Surrogate-model predictions

When monoclinic Gd3BiO3 (100) on top of cubic AlAs (110) is calculated with ML-predicted r²SCAN+rVV10, the work of interfacial separation is 1.4 J/m2.

We ran ML-predicted r²SCAN+rVV10 on cubic PtSn2 (110) on top of tetragonal WB (112) and found that its work of interfacial separation is 2 J/m2.